# ML estimates for possibly hypothetical materials

When ZrAuMg2(331) surface in #225 is calculated with ML-DFT (r2SCAN), the E_vac − E_F is 3.74 eV.
We ran ML-DFT (r2SCAN) on the (001) surface of Zr4NiSn in I422 and found that its E_vac − E_F is 4.06 eV.